A fitted model's guesses for known or invented materials

1. a-Ba–Ge–As–Sb (47 at.% Ba, 7 at.% Ge, 37 at.% As and 9 at.% Sb): ML-r2SCAN with HSE06's shift (remark: a learned potential made the glass; this method failed a lab check) estimated Tauc optical gap 1.58 eV
2. Pm-3m YMg(100) on Pmc21 ScAlN2(010) [wurtzite (10-10)]: ML-r2SCAN+rVV10 with HSE06 band edges (remark: this method failed a lab check) Φ$_{Bn}$ 1.48 eV
3. Si(100)/Ta$_{2}$Ni interface, with interfacial As: ML-DFT-r2SCAN specific interface energy γ$_{i}$ 0.33 J/m2
4. orthorhombic Mg$_{2}$GaGe$_{2}$P$_{5}$(201) (No. 20), from the bulk band edges: ML-DFT-HSE06 ionization potential 5.75 eV
5. amorphous Sr69Si18Al13 oxynitride with 8% N: ML-DFT-r2SCAN (remark: a learned potential made the glass) estimated bandgap energy with band tails included 2.77 eV
6. Ba$_{x}$Sr$_{1-x}$TiO$_{3}$ (x = 0.5)/SrSnO$_{3}$ interface on a (001) SrZr$_{0.5}$Hf$_{0.5}$O$_{3}$ substrate: an ML model of a dielectric-dependent hybrid + SOC (remark: this method failed a lab check) CBM of SrSnO$_{3}$ relative to Ba$_{0.5}$Sr$_{0.5}$TiO$_{3}$ 0.00 eV
7. rhombohedral Cs$_{2}$KAu$_{3}$As$_{2}$ (No. 166): ML-r2SCAN+rVV10 hole eff. mass 0.65 m_0
8. orthorhombic Th$_{2}$Se$_{5}$ (No. 60), point defect N$_{Se}$: ML-DFT-HSE06 (remark: further charges may be stable) acceptor level (0/-1) above E$_{v}$ 0.00 eV
9. rhombohedral La$_{4}$P$_{2}$Se (No. 166): ML-DFT-HSE06 estimated bandgap energy 0.00 eV
10. rhombohedral MoAuGeGa$_{3}$ (No. 160): ML-r2SCAN+rVV10 modulus of rigidity 45.9 GPa
11. cubic Sr$_{8}$Hf$_{3}$Ge$_{5}$O$_{24}$ (No. 221), (Sr_O + O_Sr) defect complex, charge: 0: ML-DFT-r2SCAN energy cost of swapping two nearby atoms 10.86 eV
12. GaAs/In$_{x}$Al$_{1-x}$As (x = 0.5625) interface on a (001) In$_{0.125}$Ga$_{0.875}$As substrate: ML-HSE06 + SOC (remark: this method failed a lab check) CBM of In$_{0.5625}$Al$_{0.4375}$As relative to GaAs 0.07 eV
13. Ca2Mg2CdO5 (P42), (110) surface: ML-DFT-r2SCAN ionization potential 4.57 eV
14. Pt(100) contact to ScPdSb(110): ML-r2SCAN+rVV10 with HSE06 band edges (remark: this method failed a lab check) Φ$_{Bn}$ 0.47 eV
15. a-AlHfScSiO$_{x}$ (Al:Hf:Sc:Si = 46:23:17:14): ML-r2SCAN+rVV10 (remark: a learned potential made the glass) E-modulus 133 GPa
16. cubic Ta (No. 229), dilute limit of Ni doping: ML-DFT-r2SCAN solution energy E$_{sol}$ (elemental solute reference) 0.19 eV
17. amorphous Se46Mg25In20Hf9 oxide: ML-r2SCAN+rVV10 (remark: a learned potential made the glass) E-modulus 69 GPa
18. trigonal SrHfV$_{2}$O$_{8}$(0001) (No. 164), from the bulk band edges: ML-DFT-r2SCAN ionization potential 6.06 eV
19. monoclinic ordered Sn$_{3}$As$_{3.5}$Sb$_{0.5}$(100) (No. 5): ML-r2SCAN+rVV10 surface energy per unit area 0.47 J/m2
20. orthorhombic Rb$_{2}$Al$_{2}$Si$_{3}$O$_{10}$ (No. 43): ML-DFT-r2SCAN (remark: without LO-TO splitting) ω$_{max}$(Γ) 1130 cm-1
21. rhombohedral Ni$_{4}$Sb$_{3}$Se$_{5}$ (No. 146): ML-DFT-r2SCAN modulus of rigidity 51 GPa
22. CrSi3 on amorphous Al2O3 with 2 O/nm² between them: ML-DFT-r2SCAN (remark: a learned potential made the glass; this method failed a lab check) eWF 4.27 eV
23. orthorhombic Th$_{2}$Si$_{3}$Te$_{4}$As$_{12}$S$_{24}$(100) (No. 29): an ML model of the study of adsorption in HSE06+D4 (starting from r2SCAN+rVV10's structures) O adsorption energy (HSE06+D4) 1.48 eV
24. NbIr on InAlAs2(001): ML-r2SCAN with HSE06 band edges (remark: this method failed a lab check) Φ$_{Bn}$ 0.53 eV